Task: estimate the ML-r²SCAN shifted to the HSE06 gap result for the yttrium silver uranium sulfide Y2Ag2US6 (#90).
Answer: refractive index at long wavelengths 2.4

Q: What does ML-DFT-r2SCAN give for Hf2RuNiRh2Al3 (Amm2)?
A: The unscreened plasma energy of free electrons is 3.2 eV.

Task: estimate the ML-DFT-r2SCAN result for the gadolinium fluoride GdF3 (#14) (300 K).
Answer: lattice thermal diffusivity 1.1 mm²/s

Q: What does ML-DFT-r2SCAN give for WV (P-1)?
A: The resistivity times mean free path along best axis is 6.9 ×10⁻¹⁶ Ω m².

Task: estimate the ML-DFT-r2SCAN result for the strontium palladium silicide SrPd3Si2 (#74).
Answer: resistivity times mean free path along best axis 16 ×10⁻¹⁶ Ω m²

Task: estimate the ML-r²SCAN+rVV10 shifted to the HSE06 gap result for C15H13FCl2O (#5).
Answer: Abbe number 24

Task: estimate the ML-r²SCAN+U result for Ba2CaFeO6 (Fm-3m).
Answer: permittivity at 633 nm (ε1) 6

Task: estimate the ML-r²SCAN+rVV10 result for K(110) deposited on molybdenum disilicide-type WSi2(101).
Answer: spacing 2.4 Å

Q: What does ML-DFT-r2SCAN give for Bi3In7Zn2Cs3P4 (#25)?
A: The highest plasma frequency is 3.1 eV.

Task: estimate the ML-DFT-r2SCAN result for Sc2PdAg2 intermetallic (#38).
Answer: transverse sound speed 2.1 km/s

Q: What does ML-r²SCAN+U give for the bismuth manganese oxide Bi12MnO20 (#23)?
A: The net moment is 0.09 μB per atom.

Q: What does ML-r²SCAN+rVV10 give for Bi2SSe2 (R3m)?
A: The elastic constant (C33) is 37 GPa.

Task: estimate the ML-r²SCAN+rVV10 result for Ti8Se3(20-1) grown on MgH2(100).
Answer: shortest distance across 1.9 Å

Q: What does ML-DFT-r2SCAN give for Nb4SnC2Bi (#187)?
A: The wavelength (dip in reflectance) is 449 nm.

Q: What does ML-DFT-r2SCAN give for SrBa3Al8O16 (P-31m)?
A: The Young's modulus is 126 GPa.

Task: estimate the ML-r²SCAN+rVV10 result for B2OSF2 (#26).
Answer: electron mass (along c) 1.9 m_e

Task: estimate the ML-DFT-HSE06 result for C6H12BO4N2Br (#1).
Answer: predicted least direct gap 5.8 eV

Q: What does ML-r²SCAN shifted to the HSE06 gap give for RbLiS2O7 (P-1)?
A: The predicted onset above band gap is 1.16 eV.

Task: estimate the ML-r²SCAN+rVV10 shifted to the HSE06 gap result for BaSb4SeS6 (#12).
Answer: onset of direct absorption at 1 per μm 1.8 eV

Q: What does ML-DFT-r2SCAN give for the strontium calcium gallium oxide SrCaGa4O8 (#162)?
A: The widest phonon gap is 114 cm-1.

Q: What does ML-r²SCAN+rVV10 shifted to the HSE06 gap give for Ba8Sb3NI4 (R-3m)?
A: The predicted onset above band gap is 0.11 eV.

Q: What does ML-r²SCAN+rVV10 give for CoAu2(NH3)2(CN)4 (#15)?
A: The elastic constant (C13) is 20 GPa.

Task: estimate the ML-r²SCAN+U and HSE06 result for Sr4Ni3O9 (P321).
Answer: ionic permittivity 10

Q: What does ML-DFT-r2SCAN give for TaVMg4 (Pmmm)?
A: The resistivity times mean free path is 24 ×10⁻¹⁶ Ω m².

Task: estimate the ML-r²SCAN+U+rVV10 result for the rubidium silver molybdenum chloride RbAgMoCl6 (#149).
Answer: hole mass (in the ab plane) 5 m_e

Task: estimate the ML-r²SCAN+U+rVV10 shifted to the HSE06 gap result for the cadmium manganese indium chloride CdMnInCl5 (#18).
Answer: birefringence at long wavelengths 0.03

Task: estimate the ML-DFT-r2SCAN result for the neodymium tantalum oxide Nd3TaO7 (#160) (remark: 4f levels left out).
Answer: predicted least direct gap with spin-orbit coupling 4.1 eV

Q: What does ML-r²SCAN+SOC give for ReSrO4Cl (#12)?
A: The conduction spin splitting is 0 meV.

Q: What does ML-DFT-r2SCAN give for Y2N2F (#139)?
A: The highest plasma frequency is 4.8 eV.

Task: estimate the ML-DFT-HSE06 result for Ba2NdTaO6 (Cc).
Answer: reflectance below the gap 0.11

Q: What does ML-r²SCAN+rVV10 give for La3LuO4Cl4 (#38)?
A: The predicted least direct gap with spin-orbit coupling is 4.7 eV.